Rough figures, taken from calculations and perturbed at random

wurtzite GaN (space group P63mc), substitutional Mn on the Ga sublattice next to a Ga_i interstitial by approximate HSE06 (remark: Mn_Ga–Ga_i(+1) has rearranged away from the named sites) => binding energy (positive if they attract) (Mn_Ga(-1) + Ga_i(+2) → Mn_Ga–Ga_i(+1)) 2.74 eV
β-Ga2O3, silicon atom occupying a gallium site paired with a tin atom occupying a gallium site by approximate HSE06 => binding energy (positive if they attract) (Fermi level at the host's own trapped hole's level) -0.38 eV
3C-SiC (space group F-43m), complex of Al in place of one Si atom and substitutional B on the C sublattice by approximate HSE06 => fixed-charge binding energy (q = -1) 0.66 eV
sinoite (Si2N2O), nearest-neighbour configuration of one F atom in place of a host O atom and a single O atom replacing N by approximate HSE06 (remark: the host may rearrange around F_O(0)) => charge-neutral pair binding energy 2.94 eV
cubic InP (space group F-43m), H interstitial directly beside substitutional Si on the In site by approximate HSE06 => binding energy (positive if they attract) (Si_In(+1) + H_i(+1) → Si_In–H_i(+2)) -0.1 eV
cubic BAs (space group F-43m), As_B-H_i pair by approximate HSE06 => binding energy with the Fermi level at mid-gap 1.93 eV
diamond (C), S-on-C substitution adjacent to As occupying one C site by approximate HSE06 => fixed-charge binding energy for As_C(+1) + S_C(+1) → As_C–S_C(+2) -1.7 eV
germanium, In at a Ge site paired with an In atom occupying a Ge site by approximate HSE06 => pair binding energy at total charge -1 -0.24 eV
diamond cubic Si, Si interstitial beside a Zn_Si substitution by approximate HSE06 (remark: Zn_Si–Si_i(+1) has rearranged away from the named sites) => binding energy (positive if they attract) (Zn_Si(-1) + Si_i(+2) → Zn_Si–Si_i(+1)) 3.67 eV
monoclinic HfO2 (space group P21/c), substitutional Sc on the Hf site in the first coordination shell of one Y atom in place of a host Hf atom by approximate HSE06 => energy lowering upon pairing, Sc_Hf(0) + Y_Hf(0) → Sc_Hf–Y_Hf(0) 1.12 eV
α-Al2O3, Hf replacing an Al atom paired with La replacing an Al atom by approximate HSE06 => energy lowering upon pairing, Hf_Al(0) + La_Al(0) → Hf_Al–La_Al(0) 0.63 eV
cubic Y2O3 (space group Ia-3), yttrium vacancy beside fluorine on the oxygen site by approximate HSE06 (remark: the host may rearrange around F_O–v_Y(+2); the host may rearrange around v_Y(+2); a lower state of v_Y(+2) may be missing) => binding energy (positive if they attract) (Fermi level at the host's own trapped hole's level) -0.07 eV
zinc-blende GaP, Te-on-P substitution immediately neighbouring substitutional S on the P site by approximate HSE06 (remark: the host may rearrange around S_P–Te_P(0)) => neutral binding energy 1.39 eV
zircon-type ZrSiO4, Al on Si's site next to Y on Zr's site by approximate HSE06 => Fermi-level-dependent binding energy at mid-gap -0.47 eV
monoclinic ZrO2, complex of a Hf_Zr substitution and a F_i interstitial by approximate HSE06 (remark: Hf_Zr–F_i(+1) can rearrange into a lower defect; Hf_Zr–F_i can rearrange into a lower defect; F_i(+1) can rearrange into a lower defect; F_i can rearrange into a lower defect) => energy released by the reaction Hf_Zr(0) + F_i(+1) → Hf_Zr–F_i(+1) 0.08 eV
cubic BN, single Mg atom replacing B with an interstitial H atom as its nearest neighbour by approximate HSE06 => pair binding energy (Mg_B(-1) + H_i(+1) → Mg_B–H_i(0)) 1.91 eV